Machine-learning estimates, not calculations

Formula & Method & Remark & Work of separation [J/m²] \\
\hline
interface between Re (0001) and TaN-terminated Ta2N (11−21) & surrogate r2SCAN+rVV10 & this method has passed no lab check, and failed one on pairs that react & 4.7 \\
Pm-3m TiTc(100) on I4/mmm In(110) & surrogate r2SCAN+rVV10 & - & 3.3 \\
ThOS (001)/CuScO2 (11-20) & surrogate r2SCAN+rVV10 & - & 0.7 \\
Fm-3m ZrO2(111) on Pmn21 Cu3AsS4(010) & surrogate r2SCAN+rVV10 & - & 0.7 \\
Sb2S3 (100)/Bi2In4S9 (001) & surrogate r2SCAN+rVV10 & - & 0.5 \\
hexagonal NbN (10-12)/Ni2Ge (001) & surrogate r2SCAN+rVV10 & - & 4.2 \\
SiO2 (001) (P41212)/BaWO4 (001) & surrogate r2SCAN+rVV10 & - & 1.7 \\
Ca(111) on LiTaO3(10−10) (lithium niobate structure) & surrogate r2SCAN+rVV10 & this method failed a lab check: a work of adhesion's change between two substrates & 1.5 \\
LaZn (110)/MnBi (10-10) & surrogate r2SCAN+rVV10 & - & 1.5 \\
Ti2C (111)/4H SiC (0001)B & surrogate r2SCAN+rVV10 & this method failed a lab check: work of separation & 6.6 \\
LaSe (100)/TiN (100) & surrogate r2SCAN+rVV10 & - & 1.1 \\
ZnGa2Te4 (100)/SnF4 (001) & surrogate r2SCAN+rVV10 & - & 0.2 \\
NbTe2 (20-1)/Cu (100) & surrogate r2SCAN+rVV10 & - & 1.3 \\
PaAs (100)/Zr5Ge3 (10-10) & surrogate r2SCAN+rVV10 & - & 2.9 \\
Ru (0001)/PdCoO2 (0001) & surrogate r2SCAN+rVV10 & - & 5.4 \\
B13C2 (01-12)/ScAl3 (111) & surrogate r2SCAN+rVV10 & - & 3.7 \\
HfTe3 (001)/Ti5Se4 (100) & surrogate r2SCAN+rVV10 & - & 0.4 \\
Au (100)/MoN (10-11) & surrogate r2SCAN+rVV10 & - & 2.5 \\
P63/mmc NbSe2(0001) on Fm-3m ZrO2(110) & surrogate r2SCAN+rVV10 & this method failed a lab check: work of separation & 0.5 \\
Ta2C (01-11)/Na (100) & surrogate r2SCAN+rVV10 & - & 1.1 \\
orthorhombic CsPbBr3 (010)/TlBr (110) & surrogate r2SCAN+rVV10 & - & 0.4 \\
Pm-3m LaB6(111) on P6/mmm LaCu2(0001) & surrogate r2SCAN+rVV10 & - & 2.1 \\
Pm-3m LiTl(110) on R-3 Pd20Te7(11-20) & surrogate r2SCAN+rVV10 & - & 1.9 \\
RuO2 (110)/TaIr3 (100) & surrogate r2SCAN+rVV10 & - & 3.8 \\